Ca₅Sb₂O₂ (C2/m, #12), neutral vacant Ca site, Ca-rich growth conditions by ML-DFT (r2SCAN) → defect formation energy 3.14 eV